Values estimated by a neural network:

Compound  Space group  Method  ΔE$_{f}$ [eV atom⁻¹]
La$_{3}$As$_{2}$Te  C2/m, #12  ML-r²SCAN  -1.90